# Surrogate-model predictions for materials that may not exist

Calculations on Ba2ZnS3 in No. 62 with ML-r2SCAN+rVV10 yield a Debye temperature from the mean phonon frequency of 305 K.

With ML-r2SCAN+rVV10, we obtain for Se14H14CdO8 in No. 2 an estimated band-gap deformation potential dE_g/d ln V of 1.20 eV.

Calculations on Zn2NiO4 in No. 91 with ML-r2SCAN+U yield a c-axis hole effective mass of 4.3 m0.

Calculations on NiGe(BO3)2 in R-3 with ML-r2SCAN+U yield a v_t of 4.86 km/s.